Machine-learning estimates, not calculations

ML-HSE06 predicts that substitutional Mg on the Zr site and one Si atom in place of a host Hf atom side by side in HfZrO4 (space group Pc) (an ordered alloy) has a binding energy of the complex formed via Mg_Zr(0) + Si_Hf(0) → Mg_Zr–Si_Hf(0) of 1.31 eV.
surrogate HSE06 predicts that the Cl_O-Se_O pair in monoclinic Ga2O3 has a binding energy evaluated at the conduction band's bottom of 0.04 eV.
ML-predicted HSE06 gives W replacing a Si atom next to a H_i interstitial in Si2N2O (space group Cmc21) a binding energy of the complex formed via W_Si(0) + H_i(-1) → W_Si–H_i(-1) of 1.05 eV.
estimated HSE06 gives the O vacancy adjacent to Te at a site normally held by O in B4 ZnO a neutral-state association energy of 0.57 eV.
ML-predicted HSE06 predicts that substitutional Ca on the Zr site next to Mg substituting for Zr in monoclinic ZrO2 (space group P21/c) has a binding energy (positive if they attract) (between neutral defects) of 0.97 eV.
ML-estimated HSE gives a vanadium atom occupying a carbon lattice site neighboring a carbon-on-silicon antisite in 4H-carborundum a binding energy Eb ((C(Si)-vanadium(C)) (q = -1) from C(Si) (q = 0) + vanadium(C) (q = -1), positive = bound) of 2.16 eV.
surrogate HSE06 gives a complex of Ag in place of one Zr atom and Mn on the Si site in zircon-type ZrSiO4 an association energy for Ag_Zr(-2) + Mn_Si(0) → Ag_Zr–Mn_Si(-2) of 1.11 eV.
surrogate HSE06 gives a Ca atom occupying an In site paired with a Hf_In substitution in bixbyite In2O3 an energy lowering upon pairing, Ca_In(-1) + Hf_In(+1) → Ca_In–Hf_In(0) of 0.54 eV.
ML-predicted HSE06 gives the Fe_Si-V_Si pair in alpha-quartz SiO2 (space group P3221) a charge-neutral pair binding energy of 1.69 eV.
estimated HSE06 predicts that I in place of one N atom beside Be in place of one Al atom in wurtzite AlN (space group P63mc) has a Fermi-level-dependent binding energy at mid-gap of 2.41 eV.
surrogate HSE06 gives Al on the W site paired with substitutional Nb on the W sublattice in 2H-WS2 a neutral binding energy of -0.25 eV.
ML-predicted HSE06 predicts that a nearest-neighbor pair of W at a Ti site and Al in place of one Ti atom in anatase TiO2 has a neutral complex dissociation energy of 2.97 eV.
ML-estimated HSE06 predicts that silver on the gallium site next to a strontium atom occupying an indium site in crystalline InGaZnO4, with Ga and Zn ordered in rows has a binding energy of the complex formed via Ag_Ga(+1) + Sr_In(0) → Ag_Ga–Sr_In(+1) of 0.3 eV.
estimated HSE06 predicts that an extra, interstitial Be atom paired with a Cr_i interstitial in silicon has an energy released by the reaction Be_i(0) + Cr_i(+1) → Be_i–Cr_i(+1) of 0.85 eV.
estimated HSE06 gives the In_Hf-La_Hf pair in monoclinic HfO2 (space group P21/c) a complex binding energy, In_Hf(0) + La_Hf(0) → In_Hf–La_Hf(0) of 1.25 eV.
ML-estimated HSE06 predicts that In on the Ga sublattice in the first coordination shell of the I_As substitutional defect in zinc-blende GaAs has a reaction energy gain for I_As(+2) + In_Ga(0) → I_As–In_Ga(+2) of 0.03 eV.